Surrogate-model predictions for real and hypothetical materials (not first-principles results)

## rhombohedral intermetallic LaPd2Sn (R-3m, #166)
ML-r²SCAN results
interband part of Im ε(ω) at a photon energy of 1 eV: 15.3

## rhombohedral intermetallic Sc4AgAu3 (R-3m, #166)
ML-r²SCAN results
interband part of Im ε(ω) at a photon energy of 1 eV: 12.4

## tetragonal Fe2SnS2 (iron tin sulfide) (I4/mmm, #139)
ML-r²SCAN results
interband part of Im ε(ω) at a photon energy of 1 eV: 18.7

## tetragonal intermetallic Ba3ZrZn4 (P4/mmm, #123)
ML-r²SCAN results
interband part of Im ε(ω) at a photon energy of 1 eV: 29.9

## Pd5Pt6In (Immm)
ML-r²SCAN results
interband part of Im ε(ω) at a photon energy of 1 eV: 50.9

## monoclinic intermetallic Sc2Pd2Ga3Mn (Cm, #8)
ML-r²SCAN results
interband part of Im ε(ω) at a photon energy of 1 eV: 33.3

## Ca3Zr2Ga4 (C2/m)
ML-r²SCAN results
interband part of Im ε(ω) at a photon energy of 1 eV: 29.1

## SrZrZn3CuRu2 (I-4m2)
ML-r²SCAN results
interband part of Im ε(ω) at a photon energy of 1 eV: 31.6

## triclinic LaSc2NiP3Pb6Se3 (P-1, #2)
ML-r²SCAN results
interband part of Im ε(ω) at a photon energy of 1 eV: 11.8

## GdAl8Ni6Ge (Cmme)
ML-r²SCAN results
interband part of Im ε(ω) at a photon energy of 1 eV: 32.5

## Zr2CuRh (I4/mmm)
ML-r²SCAN results
interband part of Im ε(ω) at a photon energy of 1 eV: 46.6

## monoclinic intermetallic Pd2Zn2Al (C2/m, #12)
ML-r²SCAN results
interband part of Im ε(ω) at a photon energy of 1 eV: 19.9